Estimated by a model fitted to DFT

crystal; symmetry; system; functional; remark; result
HfZrO4; Pc; Lu on Hf's site next to interstitial Li, an ordered alloy; surrogate hybrid DFT (HSE06); -; complex binding energy ((Lu_Hf–Li_i)^2- from Lu_Hf^- + Li_i^-, energy released on pairing) 0.07 eV
HfSiO4; I41/amd; Se migration by the vacancy mechanism, zircon-type, on O's site, paired with a vacancy of O, charge 0; ML-estimated hybrid DFT (HSE06); -; migration barrier 4.31 eV
alpha-Al2O3; R-3c; Be on Al's site next to interstitial O; ML-predicted hybrid DFT (HSE06); shallow levels aren't counted; charge-state transition level (+/2+) referenced to the VBM 0.5 eV
bixbyite indium oxide; -; As_O–F_i; surrogate hybrid DFT (HSE06); shallow levels aren't counted; charge-state transition level (0/2+) referenced to the VBM 1.86 eV